Surrogate-model predictions

* wurtzite gallium nitride in P6$_3$mc, complex formed by a Zr atom occupying a Ga lattice site and a Ga interstitial ($\mathrm{Zr_{Ga}}$–$\mathrm{Ga_{i}}$): ML-DFT-HSE06 (remark: shallow levels aren't counted) (4+/2+) CTL above the VBM 1.52 eV
* rocksalt magnesium oxide in Fm$\bar{3}$m, $\mathrm{Va_{O}}$-mediated $\mathrm{Cl_{O}}$ diffusion, q=+1: ML-DFT-r2SCAN migration barrier 4.78 eV
* HZO (HfZrO$_4$) in Pc, complex formed by a Mg atom occupying a Hf lattice site and a Ta atom occupying a Zr lattice site ($\mathrm{Mg_{Hf}}$–$\mathrm{Ta_{Zr}}$), alloy with ordered site occupancy: surrogate DFT-HSE06 complex binding energy (neutral defects, energy released on pairing) 4.01 eV
* zincblende indium phosphide in F$\bar{4}$3m, complex formed by a Ga atom occupying an In lattice site and a Ga atom occupying a P lattice site ($\mathrm{Ga_{In}}$–$\mathrm{Ga_{P}}$): ML-DFT-HSE06 (remark: shallow levels aren't counted) (0/-) CTL above the VBM 0.9 eV
* h-BN in P63/mmc, Fe on B's site next to interstitial Na: ML-DFT-HSE06 complex binding energy (n-type limit, E$_F$ = E$_c$, energy released on pairing) 1.35 eV
* anatase titanium dioxide, complex formed by a vacant Ti site and a Co interstitial defect ($\mathrm{Va_{Ti}}$–$\mathrm{Co_{i}}$): ML-estimated DFT-HSE06 complex binding energy (($\mathrm{Va_{Ti}}$-$\mathrm{Co_{i}}$) (q = -1) from $\mathrm{Va_{Ti}}$ (q = -4) + $\mathrm{Co_{i}}$ (q = +3), energy released on pairing) 2.71 eV
* IGZO (InGaZnO$_4$) in P2/m, complex formed by a Be atom occupying an In lattice site and a N atom occupying an O lattice site ($\mathrm{Be_{In}}$–$\mathrm{N_{O}}$), alloy with ordered site occupancy: surrogate DFT-HSE06 (remark: shallow levels aren't counted) (-/2-) CTL above the VBM 2.77 eV
* o-hafnium oxide in Pca2$_1$, complex formed by a Ca atom occupying a Hf lattice site and a Fe interstitial defect ($\mathrm{Ca_{Hf}}$–$\mathrm{Fe_{i}}$): ML-DFT-HSE06 (remark: shallow levels aren't counted) (2+/+) CTL above the VBM 1.28 eV
* zincblende boron arsenide, complex formed by a Be atom occupying a B lattice site and a Na atom occupying a B lattice site ($\mathrm{Be_{B}}$–$\mathrm{Na_{B}}$): surrogate DFT-HSE06 complex binding energy (neutral defects, energy released on pairing) 0.64 eV
* ZnO in P63mc, Mn migration by the interstitial mechanism, wurtzite, charge +3: ML-predicted DFT-r2SCAN migration barrier 0.89 eV
* diamond cubic silicon, complex formed by substitutional Ag and substitutional In ($\mathrm{Ag_{Si}}$–$\mathrm{In_{Si}}$): estimated DFT-HSE06 complex binding energy (p-type limit, E$_F$ = E$_v$, energy released on pairing) 1.41 eV
* C-type yttrium oxide, complex formed by a Cu atom occupying an Y lattice site and a vacant Y site ($\mathrm{Cu_{Y}}$–$\mathrm{Va_{Y}}$): ML-estimated DFT-HSE06 (remark: shallow levels aren't counted) (3-/4-) CTL above the VBM 2.54 eV
* zincblende cadmium telluride, complex formed by a W atom occupying a Cd lattice site and a vacant Cd site ($\mathrm{W_{Cd}}$–$\mathrm{Va_{Cd}}$): ML-estimated DFT-HSE06 complex binding energy (neutral defects, energy released on pairing) 1.71 eV
* β-silicon nitride in P6$_3$/m, complex formed by an As atom occupying a Si lattice site and a B atom occupying a Si lattice site ($\mathrm{As_{Si}}$–$\mathrm{B_{Si}}$): ML-estimated DFT-HSE06 (remark: shallow levels aren't counted) (2-/4-) CTL above the VBM 5.71 eV
* wurtzite aluminum nitride in P6$_3$mc, complex formed by a S atom occupying a N lattice site and a Sr atom occupying an Al lattice site ($\mathrm{S_{N}}$–$\mathrm{Sr_{Al}}$): ML-DFT-HSE06 complex binding energy (($\mathrm{S_{N}}$-$\mathrm{Sr_{Al}}$) (q = +1) from $\mathrm{S_{N}}$ (q = +1) + $\mathrm{Sr_{Al}}$ (q = 0), energy released on pairing) 0.26 eV
* monoclinic gallium oxide, complex formed by an Ag atom occupying a Ga lattice site and a Si atom occupying a Ga lattice site ($\mathrm{Ag_{Ga}}$–$\mathrm{Si_{Ga}}$): ML-estimated DFT-HSE06 (remark: shallow levels aren't counted) (2+/+) CTL above the VBM 0.35 eV